# Properties predicted by machine learning for materials that may not exist (not simulated directly)

tetragonal SnAlAgS4 (P4322) by ML-r2SCAN+rVV10 and r2SCAN -> maximum squared thickness-shear coupling factor 0.3 %
triclinic Sr2Se2S (P1) by ML-r2SCAN+rVV10 and r2SCAN -> maximum squared thickness-shear coupling factor 1.0 %
trigonal CaSb2Se3S12 (P31m) by ML-r2SCAN+rVV10 and r2SCAN -> maximum squared thickness-shear coupling factor 2.3 %
rhombohedral ordered ZnSe0.25S0.75 (R3m) by ML-r2SCAN meta-GGA -> maximum squared thickness-shear coupling factor 0.2 %
monoclinic CuRbP3S2O15 (Pc) by ML-r2SCAN and HSE06 -> maximum squared thickness-shear coupling factor 1.4 %
cubic SnPtTi (F-43m) by ML-r2SCAN meta-GGA -> maximum squared thickness-shear coupling factor 1.2 %
tetragonal CaAg2SiO4 (I-4) by ML-r2SCAN meta-GGA -> maximum squared thickness-shear coupling factor 13.4 %
Ga2InAsSe3 (P1) by ML-r2SCAN+rVV10 and r2SCAN -> maximum squared thickness-shear coupling factor 1.3 %